Estimates, from a fitted model

# ML-estimated refractive index n; ML-estimated thermal conductivity [W/(m K)]; ML-estimated high-frequency dielectric constant; ML-estimated band gap [eV]
NaCr(MnO3)2: 2.28 3.18 4.77 1.34
K2SrH4Cl4O2 (space group P42/mnm): 1.55 0.90 2.45 6.74
Nb0.97P0.03CoO4: 2.38 3.39 5.6 1.98
ErSeIO3 (space group Pnma): 1.92 1.69 3.73 3.88
Na2FeO8RbV2: 1.93 2.13 3.69 1.86
Mg3Al2Ge3O12: 1.78 4.30 3.10 5.89
K4Mg3CdCl12: 1.63 1.05 2.69 6.25
Be6Si7PbO21: 1.68 4.24 2.75 5.97
Si3(SmSe3)4: 2.78 0.89 7.2 1.90
NaTi2GdO6: 2.30 1.95 5.1 3.39
EuSe3: 2.79 2.49 9.9 0.83
Rb3Na(WO4)2: 1.64 1.20 2.72 5.57
CaSeS3: 2.32 1.37 5.5 2.25
BaMgInF7 (space group C2/c): 1.47 1.70 2.18 7.12
K2Zn2(TeO4)3 (space group P213): 1.82 2.45 3.26 3.20
Sr2MgSi2S7: 2.10 1.19 4.39 4.04